Surrogate-model predictions

[surrogate HSE06] monoclinic HfO2, single La atom replacing Hf immediately neighbouring an extra K atom between lattice sites (remark: shallow levels aren't counted): +2/+1 level, VBM-referenced = 0.22 eV